compound	space group	system	method	remark	result
interface of gallium antimonide with Hg₀.₁₈₇₅Mg₀.₈₁₂₅Se₀.₈₇₅Te₀.₁₂₅ on a (001) InAs substrate	-	-	ML-HSE06 with spin–orbit coupling	this method failed a lab check	hole barrier from GaSb into Hg₀.₁₈₇₅Mg₀.₈₁₂₅Se₀.₈₇₅Te₀.₁₂₅ 1.68 eV
orthorhombic MnFeAgAl	#62	-	ML-r2SCAN meta-GGA	-	modulus of elasticity in shear 51 GPa
hexagonal Y₃B₅	#189	-	ML-r2SCAN meta-GGA	-	enthalpy of formation -0.51 eV/atom
tetragonal BaCuNbSe₄	#82	(100) face	ML-r2SCAN meta-GGA	-	ionisation energy 5.62 eV
InGaTeSe4	Cc	(11-1) surface	ML-r²SCAN+rVV10	-	specific surface energy 0.37 J m-2
tetragonal HgBeSe₂	#122	(100) face	ML-r2SCAN meta-GGA	-	specific surface energy 0.39 J m-2
tetragonal TiNi₁₂Sn₃	#123	-	ML-r2SCAN meta-GGA	-	enthalpy of formation -0.21 eV/atom
Y₃TaO₇ (100) (C222₁)/silicon (110) (Fd3̄m), lattice match 3	-	-	ML-r²SCAN+rVV10 with HSE06 band edges	-	hole barrier from Y₃TaO₇ into Si -3.09 eV
interface of β-(Al₀.₇₅Ga₀.₂₅)₂O₃ with β-Al₀.₂₅In₀.₂₅Ga₁.₅O₃ on a (2̄01) β-AlGaO₃ substrate	-	-	an ML model of a dielectric-dependent hybrid with spin–orbit coupling	this method failed a lab check	electron barrier from β-Al₁.₅Ga₀.₅O₃ into β-Al₀.₂₅In₀.₂₅Ga₁.₅O₃ -1.22 eV
In0.25Ga0.75Sb/AlAs0.25Sb0.75 on InP(001)	-	-	ML-HSE06 with spin–orbit coupling	this method failed a lab check	hole barrier from In₀.₂₅Ga₀.₇₅Sb into AlAs₀.₂₅Sb₀.₇₅ 0.76 eV
triclinic Ba₂Sc₄GeSe₉	#1	(001) face	an ML model of the study of adsorption in HSE06 (starting from r²SCAN+rVV10's structures)	-	hybrid-DFT (HSE06) adsorption energy for *H 0.71 eV
molybdenum disilicide (101) (I4/mmm)/gallium phosphide (110) (F4̄3m) interface	-	-	ML-r²SCAN+rVV10 with HSE06 band edges	this method failed a lab check	φBn 1.04 eV